At the ML-r2SCAN+U level, BaCdO$_3$ (R$\bar{3}$m) shows a predicted bandgap of 1.38 eV. At the ML-HSE06 + SOC level, Si0.25Ge0.75/GaAs0.5P0.375Sb0.125 on Si0.75Ge0.25(001) (remark: this method failed a lab check) shows a ΔE$_v$ (Si$_{0.25}$Ge$_{0.75}$ relative to GaAs$_{0.5}$P$_{0.375}$Sb$_{0.125}$) of 0.25 eV. According to ML-r2SCAN with hybrid band edges, amorphous B1O1.29N0.14 on monolayer WSe2 (remark: a learned potential made the glass; this method failed a lab check) has a ΔE$_c$ (B$_1$O$_{1.29}$N$_{0.14}$ relative to WSe$_2$) of 2.66 eV. According to ML-r2SCAN+rVV10 with HSE06 band edges, GeAsSe(001) [Pnna]/NaYS$_2$(10$\bar{1}$4) [R$\bar{3}$m] has a ΔE$_v$ (GeAsSe relative to NaYS$_2$) of -0.29 eV. According to ML-r2SCAN+rVV10, Rb$_3$MnS$_3$ (P2$_1$/c) (at 300 K) has a lattice thermal conductivity κ$_l$ in the absence of isotopic disorder of 0.60 W m-1 K-1. According to ML-r2SCAN, Zr$_6$FeAl$_2$/Ga$_2$AsSb(001) has an areal energy density of the interface of -0.43 J/m2. At the ML-r2SCAN with HSE06 band edges level, a V$_{\mathrm{S}}$ center in Ac$_2$Si$_2$S$_7$ (Cm) (remark: further charges may be stable) shows an acceptor ionization energy (−/0) of 3.23 eV. At the ML-r2SCAN with HSE06 band edges level, a Mg$_{\mathrm{La}}$ center in La$_3$AlO$_6$ (R$\bar{3}$) (in the growth that favours it most) (remark: further charges may be stable) shows a defect formation energy E^f for a mid-gap Fermi level of 0.89 eV. According to ML-r2SCAN, the (100) surface of LaZr4TiCo4Cu2 (P4/mcc) has a WF of 3.52 eV. According to ML-r2SCAN+rVV10, GdI$_3$ (Cmcm) has a shear modulus of elasticity of 10.7 GPa. At the ML-HSE06 + SOC level, In0.9375Ga0.0625Sb/In0.6875Al0.125Ga0.1875Sb on GaSb(001) (remark: this method failed a lab check) shows a ΔE$_v$ (In$_{0.9375}$Ga$_{0.0625}$Sb relative to In$_{0.6875}$Al$_{0.125}$Ga$_{0.1875}$Sb) of 0.13 eV. At the ML-DD-RSH-CAM level, a Fe$_{\mathrm{Sc}}$ center in CaFeScO$_4$ (Pmc2$_1$) (remark: further charges may be stable) shows a (0/+) charge transition level above the VBM of 0.96 eV.